* Cr(110) on SiC(10−10) (4H structure): ML-r²SCAN+rVV10 with HSE06 band edges Φ_Bn 1.51 eV
* RhSr4SbO8 (Cmmm), point defect Rh_Sb, in the growth that favours it most: ML-r²SCAN with HSE06 band edges (remark: further charges may be stable) defect formation energy at mid-gap -0.59 eV
* NiAg3F6 (P-1): ML-r²SCAN+U heat of formation -1.51 eV/atom
* amorphous Sb29Ge17S54: ML-r²SCAN+D3 (remark: a learned potential made the glass) energy of formation -0.18 eV/atom
* ScAsS(100) (Cmcm): ML-r²SCAN+rVV10 workfunction 4.87 eV
* ZnPt2Y6 (P3m1): ML-r²SCAN estimated electronic band gap 0.00 eV
* B in W at 900 K: ML-r²SCAN intergranular segregation free energy -3.38 eV
* Ga4Se3(010) (Pnnm): ML-PBEsol VBM depth below vacuum 5.05 eV
* Ir5O2(510) (C2/c): ML-r²SCAN workfunction 5.52 eV
* NiSi2/ZnO (000-1) metal-semiconductor junction: ML-r²SCAN interface energy E_int -1.37 J m-2
* Hf3Zn3Li2O4N4 (P222_1): ML-HSE06 heat of formation -1.78 eV/atom
* GaInK2Br4 (P2/m): ML-r²SCAN+rVV10 heat of formation -1.29 eV/atom
* MgO (001) (rock salt type) covered by Pd (111): ML-r²SCAN+rVV10 with HSE06 band edges Φ_Bn 4.13 eV
* interface of AlSb with InAsSb (Sb content 18.75%) grown on GaSb(110): ML-HSE06+SOC (remark: this method failed a lab check) conduction band lineup (InAs0.8125Sb0.1875 measured from AlSb) -1.33 eV
* B2SiO5 (P-1), point defect O_i: ML-r²SCAN with HSE06 band edges (remark: further charges may be stable) (+1/0) level relative to the valence band maximum 1.18 eV
* ScAlO3 (Pnma), Zr on Al's site: ML-r²SCAN with HSE06 band edges (remark: further charges may be stable) (+1/0) level relative to the valence band maximum 5.72 eV
* interface of La0.5Y0.5Al0.5Sc0.5O3 with KTa0.5Nb0.5O3 grown on La0.5Y0.5Al0.5Sc0.5O3(001): an ML model of a dielectric-dependent hybrid+SOC (remark: this method failed a lab check) conduction band lineup (KTa0.5Nb0.5O3 measured from La0.5Y0.5Al0.5Sc0.5O3) -3.26 eV
* SrLa2WO7 (P21/c): ML-HSE06 estimated electronic band gap 4.50 eV
* CuTlSe4(100) (P2_1/c): ML-r²SCAN+rVV10 E_surf 0.27 J m-2
* Sc3LuO6 (R-3m): ML-HSE06 estimated electronic band gap 5.09 eV
* BiMn2B (P4mm): ML-r²SCAN bulk modulus B 39.6 GPa
* PdSc3YbSiSe3 (R-3m): ML-r²SCAN heat of formation -1.57 eV/atom
* AuLaCaTe3 (Cmcm): ML-r²SCAN+rVV10 heat of formation -1.37 eV/atom
* interface of La0.5Bi0.5AlO3 with Ba0.5Sr0.5TiO3 grown on Ba0.5Pb0.5GeO3(001): an ML model of a dielectric-dependent hybrid+SOC (remark: this method failed a lab check) valence band lineup (La0.5Bi0.5AlO3 measured from Ba0.5Sr0.5TiO3) 0.09 eV